1. Bi1 K2 O8 P1 W1 [Ibca, orthorhombic]: ML-DFT (r2SCAN) isotropic average of the lattice thermal conductivity tensor at 300 K without isotopic disorder (phonon Boltzmann equation, r2SCAN meta-GGA) 0.72 W/mK
2. amorphous Ni60Sn25B15 oxynitride with 42% N: ML-r2SCAN+rVV10 (remark: a learned potential made the glass) mass per unit volume 5.48 g cm⁻³
3. Ba1 Mg1 Pb1 (1 0 1) surface [P4/nmm, tetragonal]: ML-r2SCAN+rVV10 surface energy 0.68 J/m2
4. amorphous Ge0.5Te0.34Nb0.16: ML-r2SCAN with HSE06's shift (remark: a learned potential made the glass; this method failed a lab check) predicted Tauc-plot optical bandgap 0.78 eV
5. C10H6Br4Cl2HgPt2 [P-4b2, tetragonal]: ML-r2SCAN+rVV10 compression modulus 21.8 GPa
6. Ge–Si0.5625Ge0.4375 heterointerface grown on Si0.75Ge0.25(001): ML-HSE06 + spin-orbit coupling (remark: this method failed a lab check) ΔE_c (second layer relative to the first layer) -0.24 eV
7. Pd3 Zn1 [Pm-3m, cubic], Pd_Zn + Zn_Pd antisite pair, charge: 0: ML-DFT (r2SCAN) E_f (close antisite pair) 0.45 eV
8. Mg2Ge (magnesium germanide) [Fm-3m, cubic], zinc at an interstitial site, at the chemical potential limit most favorable to the defect: ML-r2SCAN with HSE06 band edges (remark: further charges may be stable) defect formation energy with E_F halfway between the VBM and CBM 1.58 eV
9. amorphous Se0.58As0.24S0.18: ML-r2SCAN+D3 (remark: a learned potential made the glass) predicted band gap excluding tail states 1.71 eV
10. amorphous Zn0.35Si0.29W0.22Sn0.14O1.87: ML-r2SCAN with HSE06's shift (remark: a learned potential made the glass; this method failed a lab check) predicted Tauc-plot optical bandgap 4.24 eV
11. LaRh2Sn [P63/mmc]: ML-DFT (r2SCAN) ΔH_f -0.75 eV per atom
12. Li2Cr2O7 [Fdd2], Li on Cr's site: ML-hybrid DFT (HSE06) (remark: further charges may be stable) charge-state transition level (+/0) referenced to the VBM 1.92 eV